Estimated by a model fitted to DFT

According to ML-predicted r2SCAN+rVV10, Fd-3m LaPt2(110) on Cc Cu2SiSe3(010) (remark: this method failed a lab check: work of separation) has an interfacial work of separation of 2.1 J m-2.

According to ML-predicted r2SCAN+rVV10, cubic HfN(100) on a rhombohedral LaCuO2(01-12) substrate (remark: this method failed a lab check: work of separation) has an interfacial work of separation of 1.5 J m-2.

According to ML-predicted r2SCAN+rVV10, orthorhombic SrSn(001) on a tetragonal TeO2(101) substrate (remark: this method failed a lab check: work of separation) has an interfacial work of separation of 1.4 J m-2.

According to ML-predicted r2SCAN+rVV10, tetragonal MoB(001) on an orthorhombic TiSi(001) substrate has an interfacial work of separation of 3.3 J m-2.